{"compound": "Sc(0001) on top of GaN(10−10) (wurtzite structure)", "method": "ML-r2SCAN+rVV10", "remark": "this method failed a lab check", "work of interfacial separation per unit area [J m⁻²]": 3.45}
{"compound": "Cs2Ta3Br9", "space_group": "C2/m", "method": "ML-vdW-DF-cx", "E_form [eV/atom]": -1.18}
{"compound": "Al4Ni3Co", "space_group": "#123", "method": "ML-r2SCAN meta-GGA", "free-carrier plasma frequency [eV]": 5.50}
{"compound": "Sc(0001) on top of TaN(11−20) (ε-TaN structure)", "method": "ML-r2SCAN+rVV10", "remark": "this method failed a lab check", "work of interfacial separation per unit area [J m⁻²]": 3.97}
{"compound": "Co2Si(101) deposited on Li3Sb(110), lattice match 3", "method": "ML-r2SCAN+rVV10 with HSE06 band edges", "remark": "this method failed a lab check", "electron Schottky barrier [eV]": 0.41}
{"compound": "calcium molybdenum oxide", "space_group": "#2", "method": "ML-HSE06 hybrid DFT", "high-frequency dielectric constant": 3.21}
{"compound": "a-Si0.85K0.1Ca0.05O0.285N1.01", "method": "ML-r2SCAN with HSE06's shift", "remark": "a learned potential made the glass; this method failed a lab check", "estimated Tauc gap energy ET [eV]": 4.58}
{"compound": "NaWO6Sb", "space_group": "#2", "method": "ML-HSE06 hybrid DFT", "estimated E_gap [eV]": 4.33}
{"compound": "Ag2Sr(101)", "space_group": "#139", "method": "an ML model of the study of adsorption in HSE06 (starting from r2SCAN's structures)", "HSE06 ΔE_ads(S) [eV]": -1.96}
{"compound": "a-Y0.6Hf0.27Zr0.13O0.68N0.68", "method": "ML-r2SCAN+rVV10", "remark": "a learned potential made the glass", "density (d) [g cm⁻³]": 6.38}
{"compound": "Sb2Te3 monolayer contacted by Mo(110)", "method": "ML-r2SCAN+rVV10", "rigid work of separation [J m⁻²]": 2.92}
{"compound": "BaGa4Te7", "space_group": "#31", "method": "ML-r2SCAN+rVV10", "valence-band hole effective mass [m₀]": 0.82}
{"compound": "SrMg2As2(0001)/cubic C(111) junction", "method": "ML-r2SCAN+rVV10", "remark": "this method failed a lab check", "interface separation energy [J m⁻²]": 2.46}
{"compound": "interface of Ge0.1875Si0.8125 with Si0.78125Ge0.09375Sn0.125 on a (001) Ge substrate", "method": "ML-HSE06+SOC", "remark": "this method failed a lab check", "VBM of Si0.8125Ge0.1875 relative to Si0.78125Ge0.09375Sn0.125 [eV]": -0.06}
{"compound": "a-Si0.79Al0.17Y0.04O0.484N0.94", "method": "ML-r2SCAN+rVV10", "remark": "a learned potential made the glass", "density (d) [g cm⁻³]": 3.04}
{"compound": "ThZnAsN", "space_group": "R-3m", "method": "ML-r2SCAN+rVV10", "conduction-band effective mass [m₀]": 0.49}
{"compound": "HgRaTe2", "space_group": "#140", "system": "Te monovacancy", "method": "ML-HSE06 hybrid DFT", "remark": "further charges may be stable", "(+1/0) charge transition level above the VBM [eV]": 0.59}
{"compound": "amorphous 82.4SiO2-17.6Sc2O3 (mol%)", "method": "ML-HSE06 hybrid DFT", "remark": "a learned potential made the glass", "estimated electronic gap counting tail states [eV]": 5.64}
{"compound": "Mg3Mn2Ag6Sn3S16", "space_group": "P21", "method": "ML-HSE06 hybrid DFT", "E_form [eV/atom]": -0.62}
{"compound": "Hf6Si2Ge2S15O4", "space_group": "#2", "method": "ML-HSE06 hybrid DFT", "high-frequency dielectric constant": 5.64}
{"compound": "Hf2MgC2", "space_group": "#166", "method": "ML-r2SCAN+rVV10", "E_form [eV/atom]": -0.70}
{"compound": "I41/amd YPO4(110) on Cm AlGa3N4(010) [wurtzite (11-20)]", "method": "ML-r2SCAN+rVV10 with HSE06 band edges", "VBM of YPO4 relative to AlGa3N4 [eV]": -2.55}
{"compound": "Rh4CaSrO8(100)", "space_group": "#227", "method": "ML-r2SCAN+U+rVV10", "valence band maximum below the vacuum level [eV]": 3.70}
{"compound": "Sc6SbS4", "space_group": "Cmcm", "method": "ML-r2SCAN+rVV10", "compression modulus [GPa]": 97}
{"compound": "a-Sb33Ga18Si49", "method": "ML-r2SCAN+D3", "remark": "a learned potential made the glass", "E_form [eV/atom]": -0.19}
{"compound": "CuBa5S4(201)", "space_group": "#12", "method": "ML-r2SCAN meta-GGA", "surface energy per unit area [J m⁻²]": 0.42}
{"compound": "MgAl2Se4(0001)/RbO(011) junction", "method": "ML-r2SCAN+rVV10", "remark": "this method failed a lab check", "interface separation energy [J m⁻²]": 0.19}
{"compound": "In3Li2NaSe3S3", "space_group": "#24", "method": "ML-r2SCAN meta-GGA", "ε(0)": 8.4}
{"compound": "RbSn2Cl5", "space_group": "I4/mcm", "system": "(102) surface", "method": "ML-r2SCAN+rVV10", "surface energy per unit area [J m⁻²]": 0.24}
{"compound": "amorphous 58.7In2O3-41.3BaO (mol%)", "method": "ML-r2SCAN+rVV10", "remark": "a learned potential made the glass", "density (d) [g cm⁻³]": 6.36}
{"compound": "AlMo7", "space_group": "P4/mmm", "method": "ML-r2SCAN meta-GGA", "free-carrier plasma frequency [eV]": 4.75}
{"compound": "WN/Ge(111) Schottky junction", "method": "ML-r2SCAN with HSE06 band edges", "remark": "this method failed a lab check", "electron Schottky barrier [eV]": 0.46}